Task: estimate the ML-r2SCAN with HSE06 band edges result for RuB2 on SiGe(110) (remark: this method failed a lab check).
Answer: barrier height Φ_Bn 0.73 eV

Q: What does ML-r2SCAN give for BOYS (R-3) (temperature: 300)?
A: The κ_L (avg., isotopically pure, 300 K, r2SCAN-BTE) is 1.14 W/(m K).

Task: estimate the ML-r2SCAN+rVV10 result for Pd5GaTe8 (F-43m).
Answer: intraband plasma frequency 2.84 eV

Task: estimate the ML model of a learned potential result for amorphous Si0.89Sr0.11O1.89.
Answer: density 2.45 g cm⁻³

Task: estimate the ML model of a learned potential result for amorphous Ga10Ge31Si15Te44.
Answer: density 4.87 g cm⁻³

Q: What does an ML model of a dielectric-dependent hybrid+SOC give for the β-Al1.25In0.25Ga0.5O3/β-Ga0.75Al1.25O3 heterojunction on β-Ga2O3(001) (remark: this method failed a lab check)?
A: The CBO (β-Al1.25Ga0.75O3 − β-Al1.25In0.25Ga0.5O3) is 0.43 eV.

Q: What does ML-r2SCAN give for ScSiS (P4/nmm)?
A: The B_0 is 101 GPa.

Q: What does ML-r2SCAN+rVV10 give for PTeBr (P3m1)?
A: The enthalpy of formation is -0.10 eV/atom.

Task: estimate the ML model of a learned potential result for amorphous Ge41S6Sb22Se31.
Answer: density 4.92 g cm⁻³

Task: estimate the ML-r2SCAN+rVV10 with HSE06 band edges result for an Ag(001)/YF3(001) (β-YF3 type) stack.
Answer: barrier height Φ_Bn 4.27 eV

Task: estimate the ML-r2SCAN+rVV10 result for amorphous Sn0.66Hf0.2In0.08Al0.06O1.93 (remark: a learned potential made the glass).
Answer: energy of formation -2.22 eV/atom

Q: What does ML-HSE06 give for the Y_Ag defect in maricite-type VMgAgO4 (remark: further charges may be stable)?
A: The (+1/0) level relative to the valence band maximum is 2.83 eV.

Q: What does ML-r2SCAN give for a Ni2Ge/4H-SiC(0001) stack?
A: The γ_int is 1.46 J m-2.

Task: estimate the ML-r2SCAN+rVV10 result for 1L-α-In2Se3 (octahedral In down) supported on As(01-12).
Answer: rigid work of separation 0.35 J m-2

Q: What does ML-r2SCAN give for NaY(IO3)4 (Cc)?
A: The enthalpy of formation is -1.05 eV/atom.

Q: What does ML-HSE06+SOC give for the Ga0.625In0.375N/Ga0.0625Al0.9375N heterojunction on In0.375Al0.625N(0001) (remark: this method failed a lab check)?
A: The VBO (In0.375Ga0.625N − Al0.9375Ga0.0625N) is 0.71 eV.

Task: estimate the ML-r2SCAN+rVV10 with HSE06 band edges result for a Be(0001)/SiO2(0001) (quartz structure) stack.
Answer: barrier height Φ_Bn 3.39 eV

Task: estimate the ML-r2SCAN result for the (011) facet of Mo18Ta2Hf (Pmma).
Answer: electron work function 3.98 eV

Task: estimate the ML-r2SCAN+rVV10 result for Fm-3m ThN(111) on F-43m BP(110) (remark: this method failed a lab check).
Answer: separation work 3.13 J m-2

Task: estimate the ML-HSE06 result for the (100) surface of In4NP3 (P-43m) (from the bulk band edges).
Answer: valence band maximum below the vacuum level 5.13 eV

Q: What does ML-HSE06 give for the (100) surface of Ca2Zr3O8 (C2/m) (from the bulk band edges)?
A: The valence band maximum below the vacuum level is 5.31 eV.

Q: What does ML-r2SCAN give for ZnPd2Ti3 (P4mm)?
A: The predicted E_gap is 0.00 eV.

Q: What does ML-r2SCANh give for lithium aluminum disulfide (I-42d) (remark: without LO-TO splitting)?
A: The highest optical phonon frequency at Γ is 460 cm-1.

Task: estimate the ML-r2SCAN result for Al6NiSc (P4mm).
Answer: predicted E_gap 0.00 eV

Task: estimate the ML-r2SCAN result for the (001) facet of BaGeAs2O8 (C2/m) (from the bulk band edges).
Answer: valence band maximum below the vacuum level 4.57 eV

Task: estimate the ML-HSE06 result for NbMn4Ge2 (Pnnm).
Answer: predicted E_gap 0.00 eV

Task: estimate the ML-GW (G0W0 from r2SCAN) result for GaCrF4 (C2/c).
Answer: predicted E_gap 3.84 eV

Q: What does ML-r2SCAN+rVV10 give for Mn in dilute solid solution in bismuth (R-3m)?
A: The solution enthalpy referenced to the pure solute element is 1.04 eV.

Q: What does ML-r2SCAN give for Cu2Ga2TeSe3 (C2)?
A: The effective mass (holes) is 0.55 m0.

Task: estimate the ML-r2SCAN+rVV10 result for PSe3Cl (P2_1).
Answer: effective mass (holes) 1.70 m0

Q: What does ML-r2SCAN give for Ge2NiSi2 (Immm)?
A: The direction-averaged coefficient of linear thermal expansion (CLTE) at 300 K is 10.0 ppm/K.

Q: What does ML-r2SCAN give for Cr21Mg6C26 (Fm-3m)?
A: The G is 148 GPa.